Estimates, from a fitted model

# ML-estimated fundamental band gap [eV]; ML-estimated characteristic Debye temperature [K]; ML-estimated highest phonon frequency [cm-1]; ML-estimated thermal conductivity [W/(m K)]; ML-estimated relative permittivity
iron silver molybdenum fluoride (Fe2AgMoF6) is 3.5 300 517 1.7 8
Bi6Cd3BaSeS14 is 1.3 200 313 0.59 48
Ca2Sm0.1Fe0.9ClO3 is 2.2 400 671 4.3 13
Mn3Se3O10 is 4.1 360 828 2.0 10
bismuth aluminum gallium oxide (Bi2Al3.92Ga0.08O9) is 3.3 480 929 5.0 13
MnMgGe0.62Si1.38N4 is 3.6 690 937 7.9 10
W3AgAlS10Si is 1.7 280 603 2.8 10
cesium tin bromide (Cs3SnBr7) is 2.7 110 201 0.42 7.0